ML estimates for real and hypothetical materials (not simulated directly)

When Ni4VS8 (R-3m) is calculated with ML-r2SCAN meta-GGA, the plasma frequency is 1.86 eV.
We ran ML-r²SCAN+rVV10 on K2LiBi (P63/mmc) and found that its hole mass is 1.97 m_e.
We ran ML-r2SCAN meta-GGA on ScB12 deposited on diamond (111) and found that its interface energy is 2.39 J/m².
We ran ML-r²SCAN+rVV10 on glassy aluminum titanium silicon oxide (Ti/(Al+Ti+Si) = 0.17, Si/(Al+Ti+Si) = 0.14) (remark: a learned potential made the glass) and found that its Young's modulus is 138 GPa.
We ran ML-r²SCAN with HSE06's shift on glassy zirconium yttrium oxide (Zr0.83Y0.17O1.915) (remark: a learned potential made the glass; this method failed a lab check) and found that its estimated Tauc gap is 5.12 eV.
We ran ML-r²SCAN+U and PBEsol+U on Ba3TiCo2Te2PO14 (P2_1) and found that its electronic permittivity is 4.10.
We ran ML-r²SCAN and r²SCAN+rVV10 on Sr2CaSnTe4 (P2/m) and found that its electronic permittivity is 7.47.
We ran ML-HSE06 hybrid DFT on the Pd_Ag defect in AgPtIO6 (P-31c) (remark: further charges may be stable) and found that its transition level above valence band (0/-1) is 2.11 eV.
When ordered Hg0.5Zn0.5S (P-4m2) is calculated with ML-HSE06 hybrid DFT, the electronic permittivity is 6.34.
When glassy yttrium barium silicon oxide (Ba/(Y+Ba+Si) = 0.33, Si/(Y+Ba+Si) = 0.33) is calculated with ML-r²SCAN+rVV10 (remark: a learned potential made the glass), the formation energy is -3.44 eV/atom.
We ran ML-r2SCAN meta-GGA on amorphous Zr81P10Ta6W3 (remark: a learned potential made the glass; the modulus is about 15% above a fully relaxed glass's) and found that its Young's modulus is 85 GPa.
When amorphous Si60Ca27Al13 oxynitride with 47% N is calculated with ML-r²SCAN+rVV10 (remark: a learned potential made the glass), the Young's modulus is 126 GPa.
When a CuW electrode on ZrO2, interfacial oxygen 2 nm⁻² is calculated with ML-r2SCAN meta-GGA (remark: a learned potential made the glass), the unrelaxed work of separation is 2.65 J/m².
We ran ML-HSE06 with spin–orbit coupling on InAlN (In content 12.5%)/InAlN (In content 18.75%), (10−10) orientation, at the in-plane lattice constant of GaN (remark: this method failed a lab check) and found that its hole barrier from the first layer into the second is -0.16 eV.
We ran ML-r²SCAN+rVV10 on CaAu6Ge2 (P4/mmm) and found that its energy of formation is -0.24 eV per atom.
When Sr3FeS5 (Pnma) is calculated with ML-r²SCAN+rVV10, the estimated band gap is 0.09 eV.
When the (1 1 2) surface of ordered Ti3Ga0.25Al0.75 (Pmmm) is calculated with ML-r2SCAN meta-GGA, the adsorption energy of OH by r2SCAN is -2.68 eV.
We ran an ML model of the study of a defect (r²SCAN+rVV10, against HSE06's band edges) on the Si_i defect in InGeSe3 (P-31m) (remark: further charges may be stable) and found that its defect's formation energy in mid-gap, under the growth that favours it is 1.50 eV.
We ran ML-r2SCAN meta-GGA on RhAuAl2 (P2_1/m) and found that its energy of formation is -0.71 eV per atom.
When FeAlCrO4 (C2/c) is calculated with ML-HSE06 hybrid DFT, the estimated band gap is 2.78 eV.
We ran ML-r²SCAN+rVV10 on the (1 2 -1) surface of Rb4H2BrCl (P2/m) and found that its surface energy is 0.24 J/m².
When a film of tetragonal RuIn3 (001) on pyroxene-type BiGaO3 (001) is calculated with ML-r²SCAN+rVV10 (remark: this method failed a lab check), the work of separation is 1.01 J/m².
When glassy Te-Si-Se (33 at.% Si and 23 at.% Se, balance Te) is calculated with ML-r²SCAN with HSE06's shift (remark: a learned potential made the glass; this method failed a lab check), the estimated Tauc gap is 1.45 eV.
When the (0 1 1) surface of NaCaF3 (Cmcm) (from the bulk band edges) is calculated with ML-r²SCAN+U, the ionization potential is 8.79 eV.
When amorphous Ta43Mg37Sr16Si4 oxide is calculated with ML-r2SCAN meta-GGA (remark: a learned potential made the glass), the formation energy is -3.03 eV/atom.
We ran ML-r2SCAN meta-GGA on K2YScO4 (R-3m) and found that its bulk modulus is 100 GPa.
When AlGaSb (Al content 68.75%)/InP, (001) orientation, at the in-plane lattice constant of InSb is calculated with ML-HSE06 with spin–orbit coupling (remark: this method failed a lab check), the electron barrier from the first layer into the second is -0.91 eV.
When the V_N[0] defect in C16H12FeN8 (C2/c) (N-rich chemical potentials) is calculated with ML-r2SCAN meta-GGA, the defect formation energy is 1.99 eV.
When Lu3Pr5O12 (P1) is calculated with ML-r2SCAN meta-GGA, the static permittivity is 14.7.
When Si0.3125Ge0.59375Sn0.09375/SiSn (Sn content 12.5%), (110) orientation, at the in-plane lattice constant of Si0.875Sn0.125 is calculated with ML-HSE06 with spin–orbit coupling (remark: this method failed a lab check), the electron barrier from the first layer into the second is -0.21 eV.
When V2Sn (Pnma) is calculated with ML-r2SCAN meta-GGA, the mean linear thermal expansion at 300 K is 11.5 ppm/K.
When Y2Fe17W7C3N8 (P3m1) is calculated with ML-r2SCAN meta-GGA, the estimated band gap is 0.00 eV.